Machine-learning estimates, not calculations

C, C-site Sc with an adjacent C vacancy in the -2 charge state, diamond-cubic; ML-predicted r2SCAN; diffusion barrier 7.33 eV
LiTaO3, -1 state of N(i), rhombohedral; ML-predicted HSE06; migration enthalpy 1.21 eV
Sc2O3, F(i) with charge +1, bixbyite; estimated HSE06; kinetic barrier to long-range diffusion 2.62 eV
Al2O3 [C2/m], P_Al–V_Al pair [-1], θ-phase; ML-estimated HSE06; rate-limiting migration barrier 3.65 eV
GaAs, O_int [-2], zinc-blende; surrogate r2SCAN; diffusion barrier 1.71 eV
TiC [Fm-3m], vacancy-mediated Ru diffusion, rock-salt, on C's site, paired with a vacancy of C; ML-r2SCAN; hopping barrier for long-range diffusion 4.6 eV
hexagonal La2O3, Si interstitial in the +2 charge state; surrogate r2SCAN; migration barrier 1.62 eV
ZrO2 [P42/nmc], Sb interstitial in charge state +1, tetragonal; ML-HSE06; migration barrier 1.22 eV
ZnS, vacancy-assisted Hf on Zn sites (with V_Zn) [-2], zinc-blende; ML-estimated HSE06; migration barrier 1.8 eV
Si2N2O [Cmc21], Cu migration by the interstitial mechanism, orthorhombic, charge +2; ML-r2SCAN; rate-limiting migration barrier 0.51 eV
GaP, mobile interstitial Zr [+4], zinc-blende; surrogate HSE06; kinetic barrier to long-range diffusion 1.94 eV
SiO2, mobile interstitial Se carrying total charge +1, α-quartz; ML-r2SCAN; hopping barrier for long-range diffusion 0.66 eV
AlAs [F-43m], W(i) [+2], zinc-blende; surrogate r2SCAN; migration barrier 1.45 eV
SiC [F-43m], indium migration by the vacancy mechanism, 3C, on Si's site, paired with a vacancy of Si, charge +1; surrogate HSE06; migration barrier 7.36 eV
ZrSiO4, vacancy-mediated S_O (V_O partner) with charge +2, zircon-type; estimated HSE06; kinetic barrier to long-range diffusion 2.47 eV
InGaAs2 [P-4m2], Ti interstitial in charge state +1, ordered zinc-blende; ML-predicted HSE06; migration barrier 1 eV
Y2O3 [Ia-3], Nb(Y) diffusing via V(Y), q = -1, bixbyite; estimated HSE06; kinetic barrier to long-range diffusion 3.35 eV
zinc-blende GaSb, Si on Ga moving with a neighbouring V_Ga carrying total charge -2; estimated r2SCAN; long-range migration barrier 1.82 eV
BAs [F-43m], migration of interstitial beryllium, zinc-blende, charge +2; ML-estimated HSE06; hopping barrier for long-range diffusion 1.13 eV
GeO2 [P3121], interstitial Sb with charge +1, α-quartz; estimated HSE06; activation energy for migration 0.85 eV
SrTiO3, P_i carrying total charge -1, tetragonal; estimated HSE06; migration energy 1.26 eV
BeO [P63mc], migration of interstitial gallium, wurtzite, charge +1; surrogate r2SCAN; migration energy 0.95 eV
fcc Ir, Nb on the Ir site paired with a Ir vacancy; estimated r2SCAN; energy barrier for diffusion (excluding formation) 2.46 eV
GaN [P63mc], Cr(i) [+2], wurtzite; ML-estimated HSE06; activation energy for migration 1.51 eV